Approximate values from a learned model for possibly hypothetical materials (not simulated directly):

We ran ML-r²SCAN on Y6Zn5Ag2Ge2Au2 (C2) and found that its energy of the lowest-lying plasmon is 13.1 eV.